The (0001) facet of MnGeRh3Se6 (P6/mmm) was studied in ML-r2SCAN+rVV10, where its γ_surf equals 0.61 J/m^2.
The (001) surface of K2TaF7 (P21/c) was studied in ML-r2SCAN, where its γ_surf equals 0.22 J/m^2.
Within ML-r2SCAN+rVV10 with HSE06 band edges, tetragonal Zr3GeO8(001) covered by rhombohedral Pt3Te4(0001) (remark: this method failed a lab check) is found to have a barrier height ΦBn of 1.92 eV.
Within ML-r2SCAN, amorphous Se83Ta17 oxynitride with 22% N (remark: a learned potential made the glass) is found to have an estimated electronic band gap taking tail states into account of 2.28 eV.
Within ML-r2SCAN, TaVInC (P-6m2) is found to have a ΔHf of -0.42 eV per atom.
amorphous Te20Ta15Se65 was studied in ML-r2SCAN+rVV10 (remark: a learned potential made the glass), where its formation energy per atom (E_form) equals -0.34 eV per atom.
Ag(111) on TiC(001) (rock salt structure) was studied in ML-r2SCAN+rVV10 (remark: this method failed a lab check), where its interfacial work of separation equals 1.65 J/m^2.
Within ML-r2SCAN, Zr3Ti9Fe6As2P12 (P3m1) is found to have a bulk modulus K of 150 GPa.